Calculated results with some random noise added

Formula  System  Theory  +2/+1 level below the conduction band minimum [eV]
monoclinic HfO2  titanium replacing a hafnium atom paired with an oxygen interstitial  approximate HSE06  5.32